Estimates from a network trained on simulations for possibly hypothetical materials (not first-principles results)

| compound | symmetry | method | remark | result |
|---|---|---|---|---|
| K3ScAl2As2P4O21 | P-1 | ML-HSE06 hybrid DFT | - | predicted bandgap 6.32 eV |
| LaGaO3–PbTiO3 heterointerface on PbSn0.5Ti0.5O3(001) | - | an ML model of a dielectric-dependent hybrid + spin-orbit coupling | this method failed a lab check | electron barrier from LaGaO3 into PbTiO3 -2.03 eV |